Estimated by a model fitted to DFT

chromium(110)/WC-terminated ζ-Fe2N-type ditungsten carbide (110) interface | ML-r2SCAN+rVV10 (remark: this method has passed no lab check, and failed one on pairs that react) | work of interfacial separation per unit area 4.5 J/m^2
ZrW₂(110) deposited on Ca₃SiO(100) | ML-r2SCAN+rVV10 (remark: this method failed a lab check: work of separation) | interface separation energy 1.8 J/m^2
Cmcm V2B3(010) on Fm-3m Pt(100) | ML-r2SCAN+rVV10 | interface separation energy 5.3 J/m^2
Cmcm Ta3N5(110) on Fm-3m AgBr(100) | ML-r2SCAN+rVV10 | interface separation energy 0.7 J/m^2
Pt₂Si₃(10-10) deposited on copper dialuminide (101) | ML-r2SCAN+rVV10 | interface separation energy 2.3 J/m^2
molybdenum phosphide (10-11) deposited on scandium vanadate (100) | ML-r2SCAN+rVV10 (remark: this method failed a lab check: work of separation) | interface separation energy 1.1 J/m^2
tungsten(110)/Si-terminated W5Si3-type pentatungsten trisilicide (110) interface | ML-r2SCAN+rVV10 (remark: this method has passed no lab check, and failed one on pairs that react) | work of interfacial separation per unit area 4.2 J/m^2
ruthenium(10-10) deposited on gold(I) bromide (001) | ML-r2SCAN+rVV10 (remark: this method failed a lab check: work of separation) | interface separation energy 1 J/m^2
iron rhodium (110) deposited on Cu₃Al(021) | ML-r2SCAN+rVV10 | interface separation energy 3.5 J/m^2
AlB2-type yttrium disilicide (10-10) deposited on zirconium disilicide (010) | ML-r2SCAN+rVV10 | interface separation energy 2.8 J/m^2
gold(111) deposited on dimolybdenum nitride (100) | ML-r2SCAN+rVV10 | interface separation energy 2.7 J/m^2
titanium aluminide (001) deposited on hexagonal silicon nitride (11-20) | ML-r2SCAN+rVV10 (remark: this method failed a lab check: work of separation) | interface separation energy 4 J/m^2
calcium magnesium nitride (0001) deposited on Sb₂Te₂Se(0001) | ML-r2SCAN+rVV10 | interface separation energy 0.4 J/m^2
aluminum carbide (0001) deposited on barium fluoride (111) | ML-r2SCAN+rVV10 | interface separation energy 0.6 J/m^2
tantalum nitride (10-10) [P-6m2] deposited on calcium(100) | ML-r2SCAN+rVV10 | interface separation energy 2.1 J/m^2
zirconium dihydride (101) deposited on CaAg(001) | ML-r2SCAN+rVV10 | interface separation energy 1.4 J/m^2
PtTe(0001) deposited on CuRhO₂(01-12) | ML-r2SCAN+rVV10 (remark: this method failed a lab check: work of separation) | interface separation energy 1 J/m^2
PdCoO₂(01-12) deposited on V₂Se₉(110) | ML-r2SCAN+rVV10 (remark: this method failed a lab check: work of separation) | interface separation energy 0.9 J/m^2
Fm-3m NdSb(100) on Pm-3m ThRh3(100) | ML-r2SCAN+rVV10 | interface separation energy 3 J/m^2
hexagonal niobium nitride (10-10) deposited on bismuth indate (100) | ML-r2SCAN+rVV10 (remark: this method failed a lab check: work of separation) | interface separation energy 1.3 J/m^2
AuSn₄(010) deposited on cubic germanium telluride (100) | ML-r2SCAN+rVV10 (remark: this method failed a lab check: work of separation) | interface separation energy 0.6 J/m^2
Ag₃Sn(100) deposited on thallium(0001) | ML-r2SCAN+rVV10 | interface separation energy 1.2 J/m^2
P63/mmc PdTe(0001) on P4/mmm MnPt(101) | ML-r2SCAN+rVV10 | interface separation energy 2.2 J/m^2
P63/mmc Ta3AlC2(0001) on C2/m As2Te3(100) | ML-r2SCAN+rVV10 (remark: this method failed a lab check: work of separation) | interface separation energy 2.3 J/m^2